ML-r2SCAN+rVV10 gives La3Y4InAs8 [#3] an average linear thermal expansion coefficient at 300 K of 10.2 10⁻⁶/K.
ML-r²SCAN gives PbHg2F8 [#121] an average linear thermal expansion coefficient at 300 K of 16.0 10⁻⁶/K.
ML-r2SCAN, quasi-harmonic to first order predicts that K2NaFeH6 [#225] has an α_V/3 at 300 K (r2SCAN) of 28.5 10⁻⁶/K.
ML-r²SCAN gives Al8Mo8C3N [#12] an average linear thermal expansion coefficient at 300 K of 7.1 10⁻⁶/K.